Calculated results with some random noise added

Formula & Space group & System & Theory & Remark & Double donor level (+2/+1) below E$_c$ [eV] \\
\hline
quartz (silica) & #154 & (Al$_{\mathrm{Si}}$ + Mg$_{\mathrm{Si}}$) complex & approximate HSE06 hybrid DFT & the host may rearrange around Al_Si–Mg_Si(+2); the host may rearrange around Al_Si–Mg_Si(+1) & 7.14 \\